Predictions of a model fitted to DFT for known or invented materials (not calculations).

With ML-r2SCAN+rVV10 with HSE06 band edges, we obtain for the nickel ditelluride–1L-MoSe₂ interface (remark: this method failed a lab check) an electron injection barrier of 0.8 eV.